Predictions of a model fitted to DFT for materials that may not exist.

[ML-r²SCAN shifted to the HSE06 gap] SiF4 (F-43m): onset of direct absorption at 1 per μm = 9.88 eV
[ML-r²SCAN shifted to the HSE06 gap] PuLi2Na2CsO7 (Immm): onset of direct absorption at 1 per μm = 3.11 eV